A fitted model's guesses for materials that may not exist (not calculations).

Calculations on La7Ni (Fm-3m) with ML-DFT (r2SCAN) yield an estimated bandgap energy of 0.00 eV.
With ML-hybrid DFT (HSE06), we obtain for Cu2(AsO4)Br (P21/m) an optical permittivity ε_opt of 3.87.
With ML-r²SCAN+rVV10, we obtain for the (100) surface plane of MgZrTe3 (P21/m) a workfunction of 5.10 eV.
Calculations on CaZnZr2N4 (Cmcm) with ML-DFT (r2SCAN) yield an E_form of -1.41 eV atom⁻¹.
With ML-DFT (r2SCAN), we obtain for a single scandium impurity atom in palladium (P63/mmc) a solution energy referenced to the solute's elemental chemical potential of -3.66 eV.
With ML-r²SCAN+D3, we obtain for amorphous Ge–Si–Te–S (35 at.% Ge, 18 at.% Si, 15 at.% Te and 32 at.% S) (remark: a learned potential made the glass) a ΔE_f of -0.16 eV atom⁻¹.
Calculations on P63/mmc Ti2AlN(0001) on F-43m BP(110) with ML-r²SCAN+rVV10 with HSE06 band edges (remark: this method failed a lab check) yield an n-type Schottky barrier height of 1.07 eV.
Calculations on the (111) surface of CuAgZn (C2/m) with ML-DFT (r2SCAN) yield a workfunction of 4.46 eV.
With ML-DFT (r2SCAN), we obtain for In(SeO3)F (P21/m) an ε(0) of 7.7.
Calculations on the V_{Ca}[0] defect in Ca3AlP3 (P21/c) (Ca-rich) with ML-DFT (r2SCAN) yield a defect formation enthalpy ΔH_f of 4.65 eV.
Calculations on the (331) surface plane of LiPdAl2 (Fm-3m) with ML-DFT (r2SCAN) yield a workfunction of 3.75 eV.
Calculations on TiNi3Mg2 (P4/mmm) with ML-DFT (r2SCAN) yield an E_form of -0.25 eV atom⁻¹.
With ML-DFT (r2SCAN), we obtain for Cs3Ca2Gd2TlF14 (I-43m) an electron effective mass m* of 8.1 m₀.
With ML-r²SCAN+rVV10, we obtain for Mn2Al (Cmcm) an estimated bandgap energy of 0.00 eV.
Calculations on the (20-1) surface of RbV4O8 (C2/m) (from the bulk band edges) with ML-DFT (r2SCAN) yield an IP of 3.38 eV.
With ML-DFT (r2SCAN), we obtain for Sr3Ga2SbO9 (P-3m1) a shear modulus of elasticity of 89 GPa.
With ML-DFT (r2SCAN), we obtain for Na2Ta2ClO4F3 (Pca21) a bulk elastic modulus of 58 GPa.
With ML-r²SCAN+rVV10, we obtain for P63/mmc Ti(10-10) deposited on R-3 Mo3Te4(01-12) (remark: this method failed a lab check) a work of separation W_sep of 2.65 J m⁻².
Calculations on C8H10P4O4 (P-1) with ML-r²SCAN+rVV10 yield an electron effective mass m* of 3.0 m₀.
With ML-RPBE, we obtain for the (12-32) surface plane of LaRh (R-3m) a hydrogen adsorption energy calculated with the RPBE functional of -0.55 eV.
With ML-DFT (r2SCAN), we obtain for K6PbO5 (I4mm) an ε(0) of 8.5.
With an ML model of a dielectric-dependent hybrid+SOC, we obtain for the interface of LaGaxSc1−xO3 (x = 0.75) with LaxBi1−xGaO3 (x = 0.5), (001) orientation, at the in-plane lattice constant of RhAlO3 (remark: this method failed a lab check) a valence band lineup (LaGa0.75Sc0.25O3 measured from La0.5Bi0.5GaO3) of -0.79 eV.
With ML-DFT (r2SCAN), we obtain for amorphous Si0.48K0.4P0.12Ox (remark: a learned potential made the glass) a static dielectric constant of 5.81.
Calculations on Ta0.6Y0.4O2.1/Ge with ML-r²SCAN with hybrid band edges (remark: a learned potential made the glass; this method failed a lab check) yield a conduction band offset (CBO, Ta0.6Y0.4O2.1 relative to Ge) of 2.13 eV.
Calculations on the (001) surface of Ba6Ti3Te2O18 (Imm2) with ML-DFT (r2SCAN) yield a surface energy per unit area of 0.69 J m⁻².
Calculations on HfZnGa (C2/m) with ML-DFT (r2SCAN) yield an E_form of -0.41 eV atom⁻¹.
Calculations on the interface of Al0.125Ga0.875As0.8125P0.1875 with InxAl1−xP (x = 0.3125), (001) orientation, at the in-plane lattice constant of GaAs with ML-HSE06+SOC (remark: this method failed a lab check) yield a valence band lineup (Al0.125Ga0.875As0.8125P0.1875 measured from In0.3125Al0.6875P) of 0.69 eV.
Calculations on amorphous Y0.4Mg0.28Si0.22Al0.1Ox with ML-DFT (r2SCAN) (remark: a learned potential made the glass) yield a ΔE_f of -3.31 eV atom⁻¹.
Calculations on Zr3TiSn4O12 (Pm) with ML-DFT (r2SCAN) yield an electron effective mass m* of 2.23 m₀.
With ML-hybrid DFT (HSE06), we obtain for Lu(CN2)F (Cmcm) an optical permittivity ε_opt of 3.69.
Calculations on Sr_{i} diffusion in Ba2SrWN4 (Fddd) (ion charge: 2, path: the easiest) with ML-r²SCAN on a learned potential's paths yield an E_mig of 0.59 eV.
Calculations on Hg4MnIn2Te8 (I-4m2) with ML-r²SCAN+rVV10 yield a hole effective mass of 0.72 m₀.